Output of a DFT surrogate.

formula & symmetry & system & functional & surface energy [J/m²] \\
\hline
YIrSi2 & Immm, no. 71 & (121) facet & ML-r2SCAN & 1.51 \\
ScSe & Fm-3m, no. 225 & (110) facet & ML-r2SCAN & 0.71 \\
Li2Ta2TeO9 & R3c & (0001) surface & ML-r2SCAN & 1.11 \\
HfTa5TiN8 & F-43m & (331) surface & ML-r2SCAN & 1.87 \\